Estimates from a network trained on simulations

Sr₂Zn₂CdS₂O₄ (P1) by ML-r²SCAN => distance to the next valence band 0.180 eV
Ti₅InGa₃Ni₁₁Sn₅ (Imma) by ML-r²SCAN => plasmonic quality −ε1/ε2 at 633 nm 0.00